Nb3B2S (P63/mmc) by ML-r²SCAN → enthalpy of formation -0.9 eV atom⁻¹
KRb3In4Si2Se12 (Pnma) by ML-r2SCAN+rVV10 → enthalpy of formation -1.0 eV atom⁻¹
Hg1 Ni2 Pt1 (Fm-3m) by ML-PBEsol → enthalpy of formation 0.1 eV atom⁻¹
Ga1 Ge1 La1 Pt1 Zr1 (R-3m) by ML-r²SCAN → enthalpy of formation -1.0 eV atom⁻¹
B15 Mo1 Te16 (Im-3m) by ML-r2SCAN+rVV10 → enthalpy of formation 0.2 eV atom⁻¹
(CH4)2TeBr6 (Fm-3m) by ML-HSE06+D3 → enthalpy of formation -0.3 eV atom⁻¹
Al2 Mg1 O6 Sn1 (P-6m2) by ML-r²SCAN → enthalpy of formation -2.7 eV atom⁻¹
NaYSi2N4 (I-4) by ML-HSE06 → enthalpy of formation -1.2 eV atom⁻¹
Co1 O6 Sb1 Sr2 (P1) by ML-r2SCAN+U → enthalpy of formation -2.3 eV atom⁻¹
Co2 Sc1 Si4 (Pnma) by ML-r²SCAN → enthalpy of formation -0.5 eV atom⁻¹
Zr2VNi4Au (Amm2) by ML-r²SCAN → enthalpy of formation -0.4 eV atom⁻¹
Au1 Hf4 Pd1 (P4/mmm) by ML-PBEsol → enthalpy of formation -0.5 eV atom⁻¹
Cu4ZnTa3O12 (R3) by ML-r2SCAN+U → enthalpy of formation -2.1 eV atom⁻¹
Ge8 Mg1 Te2 (P-3m1) by ML-r2SCAN+rVV10 → enthalpy of formation -0.1 eV atom⁻¹
Al5 P9 Sr6 Te3 Zn3 (Cc) by ML-r²SCAN → enthalpy of formation -1.0 eV atom⁻¹
H1 P2 Tc1 (P63mc) by ML-r2SCAN+rVV10 → enthalpy of formation -0.4 eV atom⁻¹
Mg4ZnIn4Co5N4 (I4/mmm) by ML-revTPSS → enthalpy of formation -0.3 eV atom⁻¹
Al3 Ba4 Fe1 (P-6m2) by ML-r²SCAN → enthalpy of formation -0.1 eV atom⁻¹
Ge3 Zr1 (I4/mmm) by ML-r²SCAN → enthalpy of formation -0.3 eV atom⁻¹
Cu2 O4 Zn1 (P2/c) by ML-HSE06 → enthalpy of formation -0.7 eV atom⁻¹
Au2 Co3 Y3 (Cmcm) by ML-r²SCAN → enthalpy of formation -0.4 eV atom⁻¹
Ag1 Al3 Ge1 (P-1) by ML-r²SCAN → enthalpy of formation 0.1 eV atom⁻¹
PdCr2O6 (P42/mnm) by ML-r²SCAN → enthalpy of formation -1.6 eV atom⁻¹
NbPt3 (I4/mmm) by ML-r²SCAN → enthalpy of formation -0.7 eV atom⁻¹
Cu1 Rh1 S4 (Pmm2) by ML-r²SCAN → enthalpy of formation -0.4 eV atom⁻¹
Au2 Rb3 (C2/c) by ML-r2SCAN+rVV10 → enthalpy of formation -0.2 eV atom⁻¹
Ca6Lu5Sb (C2/m) by ML-r2SCAN+rVV10 → enthalpy of formation -0.2 eV atom⁻¹
As1 O15 V5 (P4/n) by ML-r2SCAN+rVV10 → enthalpy of formation -2.2 eV atom⁻¹
Ca2 Ga15 Ir4 Sc12 (F-43m) by ML-r²SCAN → enthalpy of formation -0.8 eV atom⁻¹
La2CoTbS5 (Pnma) by ML-r2SCAN+rVV10 → enthalpy of formation -2.1 eV atom⁻¹
Ce2 Ni1 S4 (P21/m) by ML-r²SCAN → enthalpy of formation -1.8 eV atom⁻¹
Al1 K1 N1 O4 Rb1 (P-1) by ML-r²SCAN → enthalpy of formation -1.8 eV atom⁻¹